Predictions of a model fitted to DFT for known or invented materials (not first-principles results).

Cs7SbTe2 in Cmc21, tellurium monovacancy; ML-DFT-HSE06 (remark: further charges may be stable); transition level above valence band (0/-1) 1.6 eV
ScLaTe3 in R3m, neutral tellurium monovacancy, Te-rich; ML-HSE06+D3; defect formation energy 3.2 eV
crystalline Ti3Ir/a-Al2O3 interface, with 4.5 interfacial O atoms per nm²; ML-DFT-r2SCAN (remark: a learned potential made the glass; this method failed a lab check); effective work function 3.9 eV
Ca2Sc28Sn8Rh2Au21 in P-62m; ML-DFT-r2SCAN; predicted band gap 0.0 eV
β-Al0.25In0.5Ga1.25O3/β-(InxGa1−x)2O3 (x = 0.25) interface, (−201) orientation, at the in-plane lattice constant of β-In0.75Lu1.25O3; an ML model of a dielectric-dependent hybrid with spin–orbit coupling (remark: this method failed a lab check); electron barrier from the first layer into the second -0.2 eV
SrMgIn2O5 in P-6m2; ML-DFT-HSE06; electronic permittivity 3.7
NaBr(100) (Fm-3m) on top of CaBr2(100) (Pnnm); ML-r2SCAN+rVV10 (remark: this method failed a lab check); work of separation 0.2 J/m²
amorphous Si25.2Ga9.8O65; ML-r2SCAN+rVV10 (remark: a learned potential made the glass); density 2.8 g/cm³
amorphous lanthanum-zirconium-selenium (26 at.% La, 13 at.% Zr and 61 at.% Se); ML-DFT-r2SCAN (remark: a learned potential made the glass); static dielectric constant 24
Hf2RhGa3 in Cm; ML-DFT-r2SCAN; bulk modulus 142 GPa
SrZn2MoN4 in P3121, molybdenum antisite on the nitrogen site; ML-r2SCAN with HSE06 band edges (remark: further charges may be stable); transition level above valence band (0/-1) 2.4 eV
Zr2CuGa3 in Cm; ML-DFT-r2SCAN; predicted band gap 0.0 eV
pyrochlore Nd2Hf2O7, at 300 K; ML-DFT-r2SCAN; isotopically pure lattice thermal conductivity 2.0 W/(m K)
CdSb in Pbca, neutral antimony monovacancy, Sb-rich; ML-DFT-r2SCAN; defect formation energy 1.5 eV
amorphous germanium-arsenic-selenium (38 at.% Ge, 41 at.% As and 21 at.% Se); ML-r2SCAN+rVV10 (remark: a learned potential made the glass); Young's modulus 39 GPa
WMoSe6 in P21, neutral selenium monovacancy, Se-rich; ML-DFT-r2SCAN; defect formation energy 1.8 eV